Calculated results with some random noise added

At the approximate r2SCAN level, Mg atom at an interstitial site with charge +2 in SiC (4H) shows a migration barrier (within the (0 0 1) plane) of 1.92 eV.
According to approximate HSE06, the F_O-Ti_Hf complex in polar orthorhombic HfO2 has a 0/-1 charge-state transition energy above the VBM of 5.4 eV.